{"formula": "WMo2Se2S4", "sg": "P3m1", "xc": "ML-r2SCAN+rVV10", "hole mass (along c) [m_e]": 3.6}
{"formula": "Sr3ICl7", "sg": "P63mc", "xc": "ML-r2SCAN+rVV10", "hole mass (along c) [m_e]": 3.6}
{"formula": "Li2PuSe6", "sg": "P21/c", "xc": "ML-r2SCAN+rVV10", "hole mass (along c) [m_e]": 1.66}
{"formula": "rhombohedral TlLuSe₂", "sg": "R3̄m, no. 166", "xc": "ML-r2SCAN+rVV10", "hole mass (along c) [m_e]": 0.172}
{"formula": "trigonal Hf₃BrI₄Cl₃", "sg": "P3m1, no. 156", "xc": "ML-r2SCAN+rVV10", "hole mass (along c) [m_e]": 10.4}
{"formula": "K6MgO4", "sg": "P63mc", "xc": "ML-r2SCAN", "hole mass (along c) [m_e]": 5.7}
{"formula": "tetragonal Sr₂MoOCl₅", "sg": "I4mm, no. 107", "xc": "ML-r2SCAN+U+rVV10", "hole mass (along c) [m_e]": 5.2}
{"formula": "InSiP2", "sg": "R3m", "xc": "ML-r2SCAN", "hole mass (along c) [m_e]": 0.245}
{"formula": "orthorhombic BaSnTeSe", "sg": "Pmn2₁, no. 31", "xc": "ML-r2SCAN+rVV10", "hole mass (along c) [m_e]": 0.37}
{"formula": "monoclinic TlNaCu₂F₈", "sg": "C2/m, no. 12", "xc": "ML-r2SCAN", "hole mass (along c) [m_e]": 10.0}
{"formula": "triclinic BaMgMoO₅", "sg": "P1̄, no. 2", "xc": "ML-r2SCAN", "hole mass (along c) [m_e]": 3.0}
{"formula": "hexagonal SiN", "sg": "P6₃mc, no. 186", "xc": "ML-r2SCAN", "hole mass (along c) [m_e]": 0.41}
{"formula": "triclinic Ba₂Ti₉FeAsO₂₁", "sg": "P1̄, no. 2", "xc": "ML-r2SCAN+U", "hole mass (along c) [m_e]": 14.1}
{"formula": "SnGeSe2", "sg": "Pmn21", "xc": "ML-r2SCAN+rVV10", "hole mass (along c) [m_e]": 0.53}
{"formula": "RbSbF4", "sg": "Pbam", "xc": "ML-r2SCAN", "hole mass (along c) [m_e]": 4.9}
{"formula": "trigonal VInRuO₆", "sg": "P3̄1c, no. 163", "xc": "ML-r2SCAN", "hole mass (along c) [m_e]": 2.97}
{"formula": "orthorhombic Cs₂LiCaF₅", "sg": "Cmc2₁, no. 36", "xc": "ML-r2SCAN+rVV10", "hole mass (along c) [m_e]": 17.9}
{"formula": "hexagonal NaBrF₂", "sg": "P6₃/mmc, no. 194", "xc": "ML-r2SCAN", "hole mass (along c) [m_e]": 7.8}
{"formula": "orthorhombic Al₃VO₇", "sg": "Cmcm, no. 63", "xc": "ML-r2SCAN", "hole mass (along c) [m_e]": 1.92}
{"formula": "Li2CdZn2S4", "sg": "C2/m", "xc": "ML-r2SCAN", "hole mass (along c) [m_e]": 1.16}
{"formula": "monoclinic TlSmSb₂Se₆", "sg": "P2₁, no. 4", "xc": "ML-r2SCAN+rVV10", "hole mass (along c) [m_e]": 0.85}
{"formula": "tetragonal FeMoO₄Br", "sg": "P4/nmm, no. 129", "xc": "ML-r2SCAN+U", "hole mass (along c) [m_e]": 5.3}
{"formula": "tetragonal CsK₅Mg₆F₁₈", "sg": "P4/mmm, no. 123", "xc": "ML-r2SCAN+rVV10", "hole mass (along c) [m_e]": 7.2}
{"formula": "trigonal FeGeTe₃", "sg": "P3̄, no. 147", "xc": "ML-r2SCAN+rVV10", "hole mass (along c) [m_e]": 2.43}